{"formula": "4H-SiC with a Mg₀.₇Be₀.₃O₁.₇ overlayer", "xc": "ML-r²SCAN with hybrid band edges", "remark": "a learned potential made the glass; this method failed a lab check", "conduction band offset (CBO, Mg₀.₇Be₀.₃O₁.₇ relative to 4H-SiC) [eV]": 0.90}